Within ML-r2SCAN+rVV10 with HSE06 band edges, Fddd TiGe2(111) on P42/mmc PtS(110) (remark: this method failed a lab check) is found to have a barrier height Φ_Bn of 0.73 eV.
Within ML-HSE06, As on Li's site in Li3YAs6P18 (P-3m1) (remark: further charges may be stable) is found to have a (+/0) defect level above the top of the valence band of 0.96 eV.